Surrogate-model predictions

Pd(100) on a Mo3Si(100) substrate by ML-r2SCAN+rVV10 => ideal work of separation (W_sep) 4.5 J/m2
Sc3InN(110) on an Ag2F(10-10) substrate by ML-r2SCAN+rVV10 => ideal work of separation (W_sep) 3.5 J/m2
Ag(111) on a MgPSe3(0001) substrate by ML-r2SCAN+rVV10 (remark: this method failed a lab check: work of separation) => ideal work of separation (W_sep) 0.6 J/m2
Ti5Al2C3(0001) on a CaWO4(001) substrate by ML-r2SCAN+rVV10 (remark: this method failed a lab check: work of separation) => ideal work of separation (W_sep) 2.5 J/m2
Cu3Sn(001) on a Co2Al9(101) substrate by ML-r2SCAN+rVV10 => ideal work of separation (W_sep) 2.1 J/m2
P6/mmm La10Si8O3(10-10) on Fm-3m NaF(100) by ML-r2SCAN+rVV10 (remark: this method failed a lab check: work of separation) => ideal work of separation (W_sep) 0.6 J/m2
LiRhO2(0001) on a LaYO3(110) substrate by ML-r2SCAN+rVV10 => ideal work of separation (W_sep) 1.4 J/m2
CoGa3(111) on a Bi4Se3(0001) substrate by ML-r2SCAN+rVV10 => ideal work of separation (W_sep) 0.8 J/m2
P6/mmm AlB2(10-11) on Pm-3m HoHg(111) by ML-r2SCAN+rVV10 => ideal work of separation (W_sep) 2.4 J/m2
monoclinic MoTe2(001) on a Zr3AlN(001) substrate by ML-r2SCAN+rVV10 => ideal work of separation (W_sep) 1.5 J/m2
HfSi(110) on an AgI(110) substrate by ML-r2SCAN+rVV10 (remark: this method failed a lab check: work of separation) => ideal work of separation (W_sep) 1.1 J/m2
LaMg2(111) on a hexagonal NbN(10-10) substrate by ML-r2SCAN+rVV10 => ideal work of separation (W_sep) 2.5 J/m2
Ru(0001) on BaWO4(101) (scheelite structure) by ML-r2SCAN+rVV10 (remark: this method failed a lab check: a work of adhesion's change between two substrates) => separation work 0.7 J/m2
GaF3(01-12) on a HfO2(001) [Pbca] substrate by ML-r2SCAN+rVV10 => ideal work of separation (W_sep) 1 J/m2
PtSi(210) with a Zr(0001) overlayer by ML-r2SCAN+rVV10 (remark: this method has passed no lab check, and failed one on pairs that react) => separation work 3.7 J/m2
CaWO4(001) on a Cs2TeBr6(100) substrate by ML-r2SCAN+rVV10 => ideal work of separation (W_sep) 0.2 J/m2
TiSi(110) on an A15 W(110) substrate by ML-r2SCAN+rVV10 => ideal work of separation (W_sep) 5.5 J/m2
Y3TaO7(110) on a Bi2Te3(0001) substrate by ML-r2SCAN+rVV10 => ideal work of separation (W_sep) 0.4 J/m2
MgPd(110) on a WC(11-20) substrate by ML-r2SCAN+rVV10 => ideal work of separation (W_sep) 2.9 J/m2
SrN2O6(100) on a Si(100) substrate by ML-r2SCAN+rVV10 => ideal work of separation (W_sep) 2.1 J/m2
LaNi2(100) on a Ra(110) substrate by ML-r2SCAN+rVV10 => ideal work of separation (W_sep) 1.3 J/m2
Er(10-10) on a HfSi(110) substrate by ML-r2SCAN+rVV10 => ideal work of separation (W_sep) 2.8 J/m2
Pm-3n Nb3Sn(110) on R-3c GaF3(01-12) by ML-r2SCAN+rVV10 (remark: this method failed a lab check: work of separation) => ideal work of separation (W_sep) 1.9 J/m2
CuInSe2(110) on a TlInTe2(110) substrate by ML-r2SCAN+rVV10 => ideal work of separation (W_sep) 0.8 J/m2